Rough figures, taken from calculations and perturbed at random

approximate DFT-HSE06 run on 4H-SiC, sulfur-for-carbon substitution complexed with a phosphorus-for-carbon substitution (S_C–P_C) finished: binding energy (positive if bound) for EF at the VBM = -0.94 eV
approximate DFT-r2SCAN run on HfO2 (P21/c), N migration by the vacancy mechanism, monoclinic, on O's site, paired with a vacancy of O, charge -1 finished: ΔEm ([0 1 0] direction) = 3.27 eV
approximate DFT-HSE06 run on low quartz (SiO2), magnesium-for-silicon substitution complexed with a fluorine-for-oxygen substitution (Mg_Si–F_O) (remark: the host may rearrange around F_O–Mg_Si(+1); the host may rearrange around Mg_Si(0)) finished: binding energy (positive if bound) for F_O^+1 + Mg_Si^0 ⇌ (F_O-Mg_Si)^+1 = 2.05 eV
approximate DFT-HSE06 run on zincblende SiGe (#216), phosphorus-for-silicon substitution complexed with a carbon-for-silicon substitution (P_Si–C_Si), an ordered alloy (remark: C_Si–P_Si(+1) can rearrange into a lower defect; C_Si(0) can rearrange into a lower defect; P_Si(+1) can rearrange into a lower defect) finished: binding energy (positive if bound) for neutral pair from neutral constituents = -0.23 eV
approximate DFT-HSE06 run on wurtzite AlN (#186), titanium-for-aluminum substitution complexed with a lithium-for-aluminum substitution (Ti_Al–Li_Al) finished: E(+1/0) - E_VBM = 0.66 eV
approximate DFT-HSE06 run on tetragonal HfSiO4 (#141), hydrogen interstitial complexed with a phosphorus-for-silicon substitution (H_i–P_Si) (remark: the host may rearrange around P_Si–H_i(-6); some electrons of P_Si–H_i(-6) may be the host's own; P_Si–H_i(-6) may not be converged; some electrons of P_Si(-5) may be the host's own; P_Si(-5) may not be converged) finished: binding energy (positive if bound) for P_Si^-5 + H_i^-1 ⇌ (P_Si-H_i)^-6 = -0.21 eV
approximate DFT-HSE06 run on hexagonal La2O3 (P-3m1), N on O's site next to N on O's site (remark: a level of N_O–N_O may be missing) finished: binding energy (positive if bound) for neutral pair from neutral constituents = 0.96 eV
approximate DFT-HSE06 run on monoclinic ZrO2, indium-for-zirconium substitution (In_Zr) finished: E(0/-1) - E_VBM = 0.57 eV
approximate DFT-HSE06 run on InGaZnO4 (P2/m), Sn on Ga's site next to a vacancy of Ga, an ordered alloy (remark: the host may rearrange around Sn_Ga–v_Ga(+1)) finished: E(+1/-2) - E_VBM = 1.75 eV
approximate DFT-HSE06 run on 2H-MoS2 (#194), hydrogen interstitial complexed with a niobium-for-molybdenum substitution (H_i–Nb_Mo) finished: binding energy (positive if bound) for neutral pair from neutral constituents = 1.39 eV
approximate DFT-HSE06 run on wurtzite GaN, vacancy on the nitrogen sublattice complexed with a carbon-for-nitrogen substitution (V_N–C_N) finished: binding energy (positive if bound) for C_N^0 + V_N^+2 ⇌ (C_N-V_N)^+2 = 1.24 eV
approximate DFT-HSE06 run on ZB GaAs, arsenic-on-gallium antisite defect (As_Ga) finished: E_CBM - E(+2/+1) = 0.64 eV
approximate DFT-r2SCAN run on garnet Y3Al5O12, molybdenum interstitial migration, q=+2, unpaired electrons: 2 finished: energy barrier for three-dimensional migration = 1.4 eV
approximate DFT-HSE06 run on zinc-blende GaP (F-43m), N on P's site next to a vacancy of P (remark: N_P–v_P(-3) can rearrange into a lower defect; N_P–v_P can rearrange into a lower defect) finished: E(-1/-3) - E_VBM = 2.19 eV
approximate DFT-HSE06 run on wurtzite ZnO, lithium-for-zinc substitution complexed with a copper-for-zinc substitution (Li_Zn–Cu_Zn) (remark: Li_Zn probably holds its hole too weakly here) finished: binding energy (positive if bound) for Cu_Zn^+1 + Li_Zn^-1 ⇌ (Cu_Zn-Li_Zn)^0 = 0.53 eV
approximate DFT-HSE06 run on CuAu-I ordered InGaAs2 (P-4m2), C on As's site next to Si on In's site, an ordered alloy (remark: C_As–Si_In(0) can rearrange into a lower defect) finished: binding energy (positive if bound) for EF at the CBM = 0.3 eV
approximate DFT-HSE06 run on ordered ferroelectric HfZrO4, antimony interstitial migration, q=+5 (remark: The r2SCAN search in the smaller supercell gave a path whose top lies 0.3 eV above this path's highest saddle in that same cell; In r2SCAN the search met a form with two or more host atoms on other elements' sites, 2.4 eV under the path's top) finished: migration energy in the (0 1 0) plane = 2.57 eV
approximate DFT-HSE06 run on sapphire (Al2O3), magnesium-for-aluminum substitution complexed with a carbon-for-oxygen substitution (Mg_Al–C_O) finished: E(0/-1) - E_VBM = 3.37 eV
approximate DFT-HSE06 run on alpha-quartz GeO2 (#152), silicon-for-germanium substitution complexed with a phosphorus-for-germanium substitution (Si_Ge–P_Ge) finished: binding energy (positive if bound) for neutral pair from neutral constituents = -0.14 eV
approximate DFT-HSE06 run on β-Ga2O3 (C2/m), In on Ga's site next to In on Ga's site finished: binding energy (positive if bound) for In_Ga^0 + In_Ga^0 ⇌ (In_Ga-In_Ga)^0 = -0.32 eV
approximate DFT-HSE06 run on diamond cubic Si, indium substitutional complexed with a germanium substitutional (In_Si–Ge_Si) (remark: Ge_Si–In_Si(+1) may not be converged; Ge_Si–In_Si(0) may not be converged; at or just beyond a band edge in HSE06) finished: E(+1/0) - E_VBM = -0.08 eV
approximate DFT-HSE06 run on α-SnO (P4/nmm), Na on Sn's site next to interstitial H (remark: at or just beyond a band edge in HSE06) finished: E(0/-2) - E_VBM = 0.3 eV
approximate DFT-HSE06 run on β-Si3N4, phosphorus-for-silicon substitution complexed with a phosphorus-for-silicon substitution (P_Si–P_Si) finished: binding energy (positive if bound) for P_Si^-1 + P_Si^-1 ⇌ (P_Si-P_Si)^-2 = 0.33 eV
approximate DFT-r2SCAN run on zircon-type ZrSiO4, zinc interstitial migration, q=+2 finished: ΔEm ([0 0 1] direction) = 0.03 eV
approximate DFT-HSE06 run on rhombohedral LaAlO3 (R-3c), Si on Al's site next to interstitial H finished: binding energy (positive if bound) for Si_Al^+1 + H_i^-1 ⇌ (Si_Al-H_i)^0 = 0.41 eV
approximate DFT-HSE06 run on sinoite (Si2N2O), nitrogen-on-oxygen antisite defect complexed with a boron-for-silicon substitution (N_O–B_Si) finished: binding energy (positive if bound) for B_Si^-1 + N_O^-1 ⇌ (B_Si-N_O)^-2 = -0.94 eV
approximate DFT-HSE06 run on 2H-WSe2, vacancy on the tungsten sublattice complexed with a molybdenum-for-tungsten substitution (V_W–Mo_W) finished: E(-2/-3) - E_VBM = 2.11 eV
approximate DFT-r2SCAN run on NiSi (Pnma), Ag migration by the vacancy mechanism, orthorhombic, on Ni's site, paired with a vacancy of Ni finished: energy barrier for three-dimensional migration = 3.06 eV
approximate DFT-r2SCAN run on tetragonal SrTiO3, sulfur interstitial migration, q=+2 finished: energy barrier for three-dimensional migration = 1.14 eV
approximate DFT-HSE06 run on c-BN, hydrogen interstitial complexed with a sulfur-for-nitrogen substitution (H_i–S_N) finished: binding energy (positive if bound) for neutral pair from neutral constituents = 3.99 eV
approximate DFT-r2SCAN run on rutile SnO2, fluorine interstitial migration, q=-1 finished: ΔEm ([0 0 1] direction) = 0.13 eV
approximate DFT-HSE06 run on C-type Y2O3, interstitial oxygen complexed with a hydrogen interstitial (O_i–H_i) finished: binding energy (positive if bound) for H_i^-1 + O_i^-2 ⇌ (H_i-O_i)^-3 = -0.45 eV